| Formula | Symmetry | Theory | Energy of formation [eV/atom] |
|---|---|---|---|
| Ag6 In9 La2 | P6/mmm | ML-r²SCAN | -0.27 |
| Ac1 Be2 H8 Li1 | P-3 | ML-r²SCAN | -0.39 |
| C1 N2 Zr6 | P42/mnm | ML-r²SCAN | -1.17 |
| C7H6N4O4 | P-1 | ML-r²SCAN+rVV10 | -0.11 |
| AuTi3Se6 | R-3 | ML-r²SCAN | -1.09 |
| Mg5Sn2 | Cmcm | ML-r²SCAN | -0.13 |
| Br3 Mg2 P1 Sn1 | P-3m1 | ML-r²SCAN+rVV10 | -1.19 |
| CaY3Zn8 | R3m | ML-r²SCAN | -0.35 |